Machine-learning estimates, not calculations

Q: What does ML-r2SCAN+rVV10 give for β-Co (111) grown on KAs (010) (remark: this method failed a lab check: work of separation)?
A: The work of separation is 0.86 J/m^2.

Q: What does ML-r2SCAN+rVV10 give for P63/mmc Ti2AlN(0001) on 4H SiC(0001)A (remark: this method failed a lab check: work of separation)?
A: The work of separation is 5.45 J/m^2.

Task: estimate the ML-r2SCAN+rVV10 result for RuP2 (101) grown on AgAlO2 (10-10).
Answer: work of separation 1.29 J/m^2

Q: What does ML-r2SCAN+rVV10 give for V3Ge (111) grown on Tl (10-10)?
A: The work of separation is 2.11 J/m^2.